Estimates for ideal, clean interfaces

tetragonal ZrS(001)/orthorhombic Rb2PtS2(011) junction by ML-predicted r2SCAN+rVV10 (remark: this method failed a lab check: work of separation) => interface separation energy 0.32 J m⁻²
trigonal TiSe2(0001)/cubic YH2(111) junction by ML-predicted r2SCAN+rVV10 => interface separation energy 2.06 J m⁻²